Estimates, from a fitted model

Columns: ML-estimated static dielectric constant ε_s; ML-estimated thermal conductivity [W m⁻¹ K⁻¹]; ML-estimated bulk modulus [GPa]
Ca2Si2ZnS7: 10.1 1.4 50
Na1.73Ag0.27MoO4: 7.4 1.5 48
Sr5Ta1.9Nb2.1O15: 35.6 1.5 130
Na2Cu0.6B3.4O7: 5.6 4.1 55
NaNiFeO3: 14.1 6.4 130
KNbS3: 25.2 1.1 34
Ba2LaCe0.018Ta0.94P0.06O6.04: 38.1 1.7 130
monoclinic SmH2BrO2 (P2_1/m): 11.5 1.6 55
H5FO2: 4.88 2.3 17
ZnGeO3: 13.2 7.2 200
AlTl0.08Sb0.92: 13.8 10 55
CaHf0.81Ti0.19O3: 39.9 2.6 160
LiNbMgS4: 13.6 1.5 56
GeHoO6Ta: 19.0 3.0 180
Al2V2Te2H2O15: 7.3 3.1 55
Nd2Cr4O15: 9.1 2.1 47
Ba4As2.5P0.1: 24.1 0.78 33
CsKO: 10.8 1.2 25
MnI: 8.8 1.7 22
Mn0.95Zn0.05O2.16Na0.32: 12.0 3.8 90
SmTiNbO6: 33.5 2.1 140
orthorhombic Fe3KO5 (P2_12_12_1): 12.9 5.2 90
cubic TaClO2 (Pm-3m): 44.8 5.4 73
TiGaIrO6: 28.2 5.8 220
MnClO4: 6.5 3.1 21
tetragonal Y0.1Bi0.9SbO4 (I4_1/amd): 22.1 2.9 110
Mg0.69Be0.31O: 9.5 19 170
GdNbSiO6: 19.7 2.7 140
Sr4MnSiO8: 13.4 1.7 120
rhombohedral LaS12Ta3Zn3 (R-3m): 26.4 0.9 57
K2CaF4: 6.2 3.3 40
Gd0.032Ce0.008MgBa1.92Nd0.04Ge2O7: 8.8 2.1 90